Estimated by a model fitted to DFT

Pm-3m Ni3Si(100) on F-43m AlP(100) by ML-estimated r²SCAN+rVV10 (remark: this method failed a lab check: work of separation) => work of separation 3.8 J/m²
marcasite-type CuSe₂(101) on orthorhombic In₄Te₃(010) by ML-estimated r²SCAN+rVV10 (remark: this method failed a lab check: work of separation) => work of separation 0.3 J/m²
tetragonal TaO₂(110) on anti-ThCr2Si2-type La₂BiO₂(103) by ML-estimated r²SCAN+rVV10 => work of separation 1.4 J/m²
Fm-3m LaTe(100) on P63/mmc Ho(10-11) by ML-estimated r²SCAN+rVV10 => work of separation 1.3 J/m²
Pnma Co2Si(001) on Immm Sr2PdO3(001) by ML-estimated r²SCAN+rVV10 (remark: this method failed a lab check: work of separation) => work of separation 1.6 J/m²
hexagonal TaS₂(0001) on cubic GaSb(111)B by ML-estimated r²SCAN+rVV10 (remark: this method failed a lab check: work of separation) => work of separation 0.6 J/m²
P4/mmm Sr2Nb5O9(001) on P43212 Cu2S(101) by ML-estimated r²SCAN+rVV10 (remark: this method failed a lab check: work of separation) => work of separation 1.4 J/m²
P63/mmc Ti2AlC(0001) on P63/mmc Os(10-10) by ML-estimated r²SCAN+rVV10 => work of separation 5.9 J/m²
anti-ThCr2Si2-type Gd₂BiO₂(101) on α-CdP₂(100) by ML-estimated r²SCAN+rVV10 (remark: this method failed a lab check: work of separation) => work of separation 0.8 J/m²
Ru(0001)/SnO2-terminated cubic perovskite-type BaSnO₃(001) interface by ML-estimated r²SCAN+rVV10 (remark: this method failed a lab check: a work of adhesion's change between two substrates) => work of separation 2 J/m²
fcc Th(111) on cubic ScPd₃(111) by ML-estimated r²SCAN+rVV10 => work of separation 3.2 J/m²
Ni(001)/orthorhombic perovskite-type CaTiO₃(100) interface by ML-estimated r²SCAN+rVV10 (remark: this method failed a lab check: a work of adhesion's change between two substrates) => work of separation 1.5 J/m²
tetragonal TaP(001) on cubic ScSe(100) by ML-estimated r²SCAN+rVV10 => work of separation 2.1 J/m²
tetragonal TiGa₃(112) on tetragonal BaSe₃(001) by ML-estimated r²SCAN+rVV10 (remark: this method failed a lab check: work of separation) => work of separation 1.7 J/m²
L12 Ni₃Si(111) on hexagonal Be(0001) by ML-estimated r²SCAN+rVV10 => work of separation 3.9 J/m²
cubic V₃Si(110) on orthorhombic CoB(210) by ML-estimated r²SCAN+rVV10 => work of separation 5.1 J/m²